| crystal | space group | system | method | remark | result |
|---|---|---|---|---|---|
| glassy Al0.46Si0.42Ca0.12O1.65 | - | - | ML-r2SCAN with HSE06's shift | a learned potential made the glass; this method failed a lab check | predicted Tauc optical gap 6.36 eV |
| InCrF3 | P-31m | - | ML-r²SCAN | without LO-TO splitting | highest-frequency Γ mode without LO–TO splitting 463 cm-1 |
| glassy Ge0.29Si0.29Te0.42 | - | - | ML-r²SCAN | a learned potential made the glass | static dielectric constant 17.9 |
| LaOsPt2 | Cmcm, no. 63 | - | ML-PBEsol | - | G 57 GPa |
| Ag2O3 | Fdd2 | N on O's site | ML-r2SCAN with HSE06 band edges | further charges may be stable | transition level ε(0/-) measured from the VBM 1.78 eV |
| MnAl3Ge | F-43m, no. 216 | vacancy-mediated Ge self-diffusion, path: the easiest | ML-r2SCAN on a learned potential's paths | - | activation energy for migration 0.96 eV |
| Al3Ge2As3 | R3m | Ge vacancy | ML-HSE06 | further charges may be stable | transition level ε(+/0) measured from the VBM 0.24 eV |
| Tl(0001) on CaZrO3(001) (orthorhombic perovskite structure) | - | - | ML-r2SCAN+rVV10 with HSE06 band edges | - | ΦBn 1.81 eV |
| zircon-type yttrium orthovanadate | - | point defect Co_i, in the growth that favours it most | ML-r2SCAN with HSE06 band edges | further charges may be stable | defect formation energy E^f for a mid-gap Fermi level 0.56 eV |
| Sm3Au3Bi4 | I-43d, no. 220 | - | ML-r²SCAN | 4f levels left out | predicted bandgap energy 0.63 eV |
| Gd3NpO4F4 | Amm2, no. 38 | - | ML-HSE06 | - | predicted bandgap energy 3.08 eV |
| Sn(100) coating on MgO(110) | - | - | ML-r2SCAN+rVV10 with HSE06 band edges | - | ΦBn 2.94 eV |